Estimated by a model fitted to DFT

ML-r2SCAN+rVV10 run on P42/mnm CoGa3(111) on R-3c Ti2O3(0001) finished: interfacial work of separation = 2.2 J/m2
ML-r2SCAN+rVV10 run on rock-salt HoS(100)/cubic LaN(100) interface (remark: this method failed a lab check: work of separation) finished: interfacial work of separation = 1.8 J/m2
ML-r2SCAN+rVV10 run on CsCl-type LiTl(100)/trigonal TiS2(0001) interface (remark: this method failed a lab check: work of separation) finished: interfacial work of separation = 1.8 J/m2
ML-r2SCAN+rVV10 run on P6/mmm CoSn(0001) on P63/mmc Ti3SiC2(0001) finished: interfacial work of separation = 4.7 J/m2
ML-r2SCAN+rVV10 run on cubic TaN(100)/half-Heusler TmNiSb(100) interface (remark: this method failed a lab check: work of separation) finished: interfacial work of separation = 2.1 J/m2
ML-r2SCAN+rVV10 run on Pm-3m BaMoO3(100) on I4/mcm Fe2B(101) finished: interfacial work of separation = 2.7 J/m2
ML-r2SCAN+rVV10 run on rock-salt LaBi(100)/cubic TaC(100) interface finished: interfacial work of separation = 1.1 J/m2
ML-r2SCAN+rVV10 run on trigonal Ag2F(10-10)/TiSi2(010) [Fddd] interface finished: interfacial work of separation = 2.2 J/m2
ML-r2SCAN+rVV10 run on monoclinic NdSe2(100)/cubic CoAl2O4(100) interface finished: interfacial work of separation = 1.6 J/m2
ML-r2SCAN+rVV10 run on cubic Ni3Ge(111)/monoclinic Ba2Bi2O5(10-1) interface (remark: this method failed a lab check: work of separation) finished: interfacial work of separation = 0.9 J/m2
ML-r2SCAN+rVV10 run on tetragonal BaSrTi2O6(110) [perovskite (100)]/stannite Ag2ZnSnS4(001) interface finished: interfacial work of separation = 0.8 J/m2
ML-r2SCAN+rVV10 run on β-Ta2N(11-2-1)/tetragonal HfSiS(001) interface finished: interfacial work of separation = 1.6 J/m2